The numbers that follow are not calculations or measurements: all are machine-learned estimates of what the specified method would give. Some random noise has been added.

In ML-r²SCAN, the segregation energy (negative when the best interface site is more stable than a site inside the semiconductor) associated with an extra Fe atom between lattice sites at the interface of Si(111) with an overlayer of PtSn (relaxed from COD 1539840) (remark: an idealized interface) is -1.9 eV.
With exchange and correlation described by ML-r²SCAN, the interfacial segregation energy for Zn substituting for Si where Cu (fcc) meets Si(110) (remark: an idealized interface) is -1.45 eV.
Within the ML-HSE06 approximation, the binding energy E<sub>b</sub> (neutral pair from neutral constituents, energy cost of separating the pair) for a Pd dopant on a La site paired with a Te dopant on an O site (Pd<sub>La</sub>–Te<sub>O</sub>) in hexagonal lanthana takes the value 2.39 eV.
Going by ML-HSE06, the interstitial trapping energy (energy before capture minus energy after, neutral charge states throughout) for the vacancy-dopant cluster InV in diamond-cubic germanium (Fd-3m, No. 227) with the Ni interstitial attached should be 2.45 eV.
We report the ML-HSE06 binding energy (positive if they attract) (between neutral defects) for Cd on In's site next to Ru on In's site in bixbyite In2O3 (Ia-3) as 1.2 eV.
Note that the ML-r²SCAN relaxed adhesion energy (work per area to split the interface, minimized over which surface keeps the impurity) for a layer of Ag(001) on a substrate of fluorite-structured CdF2(111) with 7.0 atoms/nm² of C sandwiched between them (remark: not checked against measurements) is about 0.3 J/m².
In this work, the pair binding energy (neutral defects, > 0 is attractive) for the Cr$_{\mathrm{Si}}$–Ru$_{\mathrm{i}}$ center in Si-I at the ML-HSE06 level is 1.86 eV.
Question: For the F interstitial placed at the BaGe6 (relaxed from COD 4341768)-on-Si(001) interface (remark: an idealized interface), what is the segregation energy (negative when the best interface site is more stable than a site inside the semiconductor) in ML-r²SCAN? Answer: -3.13 eV.
Modelling the Mn interstitial at the buried interface of RhGa (relaxed from COD 1540930)-covered Si(001) (remark: an idealized interface) with ML-r²SCAN, one finds that the interface segregation energy is -1.9 eV.
This section concerns the Be(0001)/rock salt-structured KBr(110) interface with S impurities at 5.5e14 cm⁻² (remark: this method failed a lab check: a work of adhesion's change between two substrates), whose work of separation after relaxation in ML-r2SCAN+rVV10 is 0.45 J/m².
